Machine-learning estimates, not calculations

zinc-blende GaAs (space group F-43m), interstitial As next to interstitial Co; surrogate HSE06; E_bind (> 0 is attractive) for As_i (q = +1) + Co_i (q = +1) ⇌ (As_i-Co_i) (q = +2) 0.01 eV
monoclinic HfO2 (space group P21/c, #14), W–Li defect pair (W_Hf–Li_i); surrogate HSE06; E_bind (> 0 is attractive) for neutral pair from neutral constituents 1.06 eV
diamond cubic Si (space group Fd-3m), Ag on Si's site next to interstitial F; ML-estimated HSE06 (remark: shallow levels aren't counted); ε(0/+) − E_v 0.44 eV
wurtzite AlN (space group P63mc, #186), Sb–C defect pair (Sb_Al–C_i); ML-predicted HSE06 (remark: shallow levels aren't counted); E_c − ε(2−/0) 0.96 eV